Surrogate-model predictions

[estimated r2SCAN] SiC in P63mc, Ni migration by the vacancy mechanism, 4H, on C's site, paired with a vacancy of C, charge +1: long-range migration barrier = 4.35 eV
[ML-estimated HSE06] Si2N2O in Cmc21, carbon in place of one oxygen atom next to sodium in place of one silicon atom: association energy for C_O(-2) + Na_Si(-3) → C_O–Na_Si(-5) = -3.04 eV
[estimated r2SCAN] TaN, Cu on the N site paired with a N vacancy, WC-type: kinetic barrier to long-range diffusion = 4.19 eV
[ML-predicted HSE06] β-Si3N4, Ti on the Si site beside substitutional Se on the N sublattice: binding energy associated with Se_N(+1) + Ti_Si(-1) → Se_N–Ti_Si(0) = 1.16 eV
[estimated HSE06] InGaZnO4 in P2/m, Cd_In-V_In pair, an ordered alloy: binding energy associated with Cd_In(-1) + v_In(-2) → Cd_In–v_In(-3) = -0.39 eV
[estimated HSE06] B4 ZnO, O vacancy in the first coordination shell of interstitial Li (remark: shallow levels aren't counted): transition level above valence band (+3/+1) = 1.14 eV
[ML-HSE06] monoclinic HfO2, nearest-neighbour configuration of the F_i defect and Fe occupying one Hf site: defect-pair binding energy for Fe_Hf(-1) + F_i(-1) → Fe_Hf–F_i(-2) = -0.05 eV
[ML-predicted HSE06] C in Fd-3m, O_C substitutional defect and Ga at a site normally held by C on neighbouring sites (remark: shallow levels aren't counted): thermodynamic charge transition level (0/-1) from the valence band = 3.05 eV